Neural-network predictions (not simulated directly):

With ML-r2SCAN+rVV10, we obtain for In₃BiTe (P2₁/m, No. 11) a Drude plasma frequency of 0.94 eV.
With ML-r2SCAN+rVV10, we obtain for KMgF₃(110) with an Os(0001) overlayer (remark: this method failed a lab check) a work of separation W_sep of 0.62 J/m2.
With ML-r2SCAN, we obtain for Sc6Co2Al (Immm) an estimated band gap of 0.00 eV.
With ML-r2SCAN, we obtain for CaPa₂Ni₃As₃ (P-6m2, No. 187) a shear modulus μ of 55 GPa.
Calculations on a-B-Mg-Ge-O (cation ratio B:Mg:Ge = 58:23:19) with ML-r2SCAN+rVV10 (remark: a learned potential made the glass) yield a modulus of elasticity of 57 GPa.
With ML-r2SCAN, we obtain for the (130) face of YGe (Cmcm, No. 63) a surface energy σ of 1.01 J/m2.
Calculations on a pair of P_Ga and Ga_P antisite defects in Pd₆Ga₂P (P-62m, No. 189) (charge: 0) with ML-r2SCAN yield an antisite pair formation energy (nearby sites) of 0.98 eV.
With ML-HSE06, we obtain for the (10-10) face of manganese(II) sulfide (P6₃/mmc, No. 194) (from the bulk band edges) an ionisation energy of 6.38 eV.